Approximate values from a learned model for materials that may not exist:

ML-r2SCAN run on Er3CuGa2 (P-3m1) (remark: 4f levels left out) finished: predicted band gap = 0.0 eV
ML-HSE06 run on Ba3NiZrSe3Te3 (Cc, #9) finished: predicted band gap = 1.4 eV
ML-r2SCAN run on La2SnO4 (Cmce), at 300 K finished: isotopically pure lattice thermal conductivity = 4 W/(m K)
ML-r2SCAN+rVV10 run on Bi4GeSe4 (P-3m1, #164) finished: formation energy = -0.3 eV per atom
ML-r2SCAN run on FeNi12Ge3 (P4/mmm, #123) finished: predicted band gap = 0.0 eV
ML-r2SCAN run on amorphous Si93B7 oxynitride with 26% N (remark: a learned potential made the glass) finished: static dielectric constant = 4.8
ML-r2SCAN run on Na4C4Bi (R-3m, #166) finished: shear modulus = 23 GPa
ML-r2SCAN run on TlNd3Te2 (C2/m, #12) finished: formation energy = -1.3 eV per atom
ML-r2SCAN+rVV10 with HSE06 band edges run on Po2Bi2PbSeS9 (R-3m, #166), polonium on the bismuth site (remark: further charges may be stable) finished: transition level above valence band (+1/0) = 0.7 eV
ML-r2SCAN and HSE06 run on Lu2Hf4O11 (C2/c) finished: electronic permittivity = 4.0
ML-r2SCAN run on MgAu/aluminum antimonide (001) interface finished: interface energy = 0.6 J/m²
ML-r2SCAN run on CaTa4O11 (P6322, #182) finished: mean lattice thermal conductivity with one isotope of each element at 300 K by the Boltzmann equation in r2SCAN = 2.6 W/(m K)